Machine-learning estimates, not calculations

niobium diarsenide (10-1) grown on IGZO(11-20); ML-predicted r2SCAN+rVV10 (remark: this method failed a lab check: work of separation); work of separation 0.88 J/m²
holmium monosulfide (100) grown on Ir3Si(101); ML-predicted r2SCAN+rVV10; work of separation 2.64 J/m²
AlInAs2(001) [zincblende (100)] grown on lithium fluoride (100); ML-predicted r2SCAN+rVV10; work of separation 0.36 J/m²
hexagonal cobalt(0001) grown on RbTbSe2(0001); ML-predicted r2SCAN+rVV10 (remark: this method failed a lab check: work of separation); work of separation 0.46 J/m²
barium(110) on top of yttrium fluoride (010); ML-predicted r2SCAN+rVV10 (remark: this method failed a lab check: a work of adhesion's change between two substrates); work of separation 0.51 J/m²
RbSmS2(10-14) grown on zinc tin antimonide (110); ML-predicted r2SCAN+rVV10; work of separation 0.47 J/m²
hafnium diboride (11-20) grown on niobium-tin(100); ML-predicted r2SCAN+rVV10; work of separation 4.75 J/m²
I4/mcm Ta5Si3(101) on Pnma K2SO4(100); ML-predicted r2SCAN+rVV10 (remark: this method failed a lab check: work of separation); work of separation 0.91 J/m²
hafnium(10-10) grown on KSmS2(10-14); ML-predicted r2SCAN+rVV10 (remark: this method failed a lab check: work of separation); work of separation 1.5 J/m²
titanium dioxide (101) (I4_1/amd) grown on ferroelectric orthorhombic hafnium oxide (210); ML-predicted r2SCAN+rVV10; work of separation 1.52 J/m²
Fm-3m ThN(100) on Im-3 IrAs3(100); ML-predicted r2SCAN+rVV10 (remark: this method failed a lab check: work of separation); work of separation 2.18 J/m²
molybdenum disilicide (001) grown on sodium yttrium sulfide (10-14); ML-predicted r2SCAN+rVV10 (remark: this method failed a lab check: work of separation); work of separation 0.74 J/m²
Nb5Ge3(101) grown on tetragonal molybdenum dioxide (101); ML-predicted r2SCAN+rVV10; work of separation 3.3 J/m²
YZn(100) grown on thulium(10-10); ML-predicted r2SCAN+rVV10; work of separation 2.56 J/m²
Ti3O(10-10) grown on holmium monosulfide (100); ML-predicted r2SCAN+rVV10; work of separation 2.11 J/m²
rhodium monotelluride (10-10) grown on niobium pentoxide (100); ML-predicted r2SCAN+rVV10 (remark: this method failed a lab check: work of separation); work of separation 0.33 J/m²